Estimates, from a fitted model

# ML-estimated volume per atom [Å³/atom]
OGeRh3 is 13.1
Pr₅Pd₃Br is 26
BaPdS₂ is 25
Sr₅Ge₄Pd₄ is 25
CdH8C2I2N2 is 14.4
LiMnC5O2Br8H3 is 22
BaCuSbSe₂O is 23
V3Pd4Sb4 is 18.8
CsK2Mn3P4BrO14 is 15.2
Sr₄BiIr₃O₁₂ is 13.5
CsCuH₆C₂O₂F₂ is 11.8
Ba₄GeSb₄ is 38
LaCuBi₂ is 26
Tl3NdP2S8 is 25
Ba₂Sb₃Cu₉ (space group Cmcm) is 19.3
K₈P₅PbO (space group C2/c) is 29